At the ML-r²SCAN+U+rVV10 level, Cd5NiO12 (C2/m) shows a spacing between the uppermost valence band and the next one of like spin of 0.09 eV. At the ML-r²SCAN+U level, NaNiPS4 (F-43m) shows a spacing between the uppermost valence band and the next one of like spin of 0.03 eV. According to ML-r²SCAN+U, LiCa3FeO6 (R-3c) has a spacing between the uppermost valence band and the next one of like spin of 0.00 eV. At the ML-r²SCAN+U level, ZrGa4Ni2RuO12 (P2_12_12_1) shows a spacing between the uppermost valence band and the next one of like spin of 0.01 eV. At the ML-r²SCAN+U level, BaCr(AsO4)2 (C2/m) shows a spacing between the uppermost valence band and the next one of like spin of 0.14 eV. According to ML-DFT-r2SCAN, NaPuVO4(SeO4) (I-4) has a spacing between the uppermost valence band and the next one of like spin of 0.06 eV. At the ML-r²SCAN+U+rVV10 level, Li2TlCrBr6 (R3) shows a spacing between the uppermost valence band and the next one of like spin of 0.16 eV. According to ML-r²SCAN+U, ZnSrCr4O8 (Cm) has a spacing between the uppermost valence band and the next one of like spin of 0.04 eV. At the ML-r²SCAN+U level, ZrNiSn2F12 (Pm) shows a spacing between the uppermost valence band and the next one of like spin of 0.23 eV. According to ML-DFT-r2SCAN, Gd4Si3Se6S6 (R3c) has a spacing between the uppermost valence band and the next one of like spin of 0.01 eV. According to ML-DFT-r2SCAN, K3EuTa2O8 (P2_1/m) has a spacing between the uppermost valence band and the next one of like spin of 0.00 eV. According to ML-r²SCAN+U, Sr2MnMoO6 (P1) has a spacing between the uppermost valence band and the next one of like spin of 0.48 eV. At the ML-r²SCAN+U level, KNiH9C2O10 (P-1) shows a spacing between the uppermost valence band and the next one of like spin of 0.05 eV. According to ML-r²SCAN+U, Ca2MnTa2O8 (C2/c) has a spacing between the uppermost valence band and the next one of like spin of 0.00 eV. At the ML-r²SCAN+U level, Mn2AsPbO6 (Cc) shows a spacing between the uppermost valence band and the next one of like spin of 0.05 eV. According to ML-r²SCAN+U+rVV10, In2UBr4Cl2 (C2/m) has a spacing between the uppermost valence band and the next one of like spin of 0.08 eV. According to ML-r²SCAN+U, CaBCoNbO6 (P1) has a spacing between the uppermost valence band and the next one of like spin of 0.03 eV. At the ML-r²SCAN+rVV10 level, CuMgMnCoSe4 (I-4) shows a spacing between the uppermost valence band and the next one of like spin of 0.04 eV. According to ML-r²SCAN+U, NiB4O7 (Cmcm) has a spacing between the uppermost valence band and the next one of like spin of 0.03 eV. According to ML-r²SCAN+U, MgMnV2O6 (Cm) has a spacing between the uppermost valence band and the next one of like spin of 0.06 eV. According to ML-r²SCAN+U, V3Mo(SbO4)6 (P1) has a spacing between the uppermost valence band and the next one of like spin of 0.21 eV. According to ML-r²SCAN+U, Sr4VMo4WO14 (R3m) has a spacing between the uppermost valence band and the next one of like spin of 0.03 eV. At the ML-DFT-r2SCAN level, Li4U3GaN8 (C2) shows a spacing between the uppermost valence band and the next one of like spin of 0.24 eV. At the ML-r²SCAN+U level, Bi2CuFeO6 (R3) shows a spacing between the uppermost valence band and the next one of like spin of 0.06 eV.